Approximate values from a learned model for possibly hypothetical materials (not first-principles results)

When La2RuGa6 [Fm-3m] is calculated with ML-r2SCAN, the bulk modulus B is 85 GPa.
When WB on BeTe(001) is calculated with ML-r2SCAN with HSE06 band edges (remark: this method failed a lab check), the n-SBH is 2.0 eV.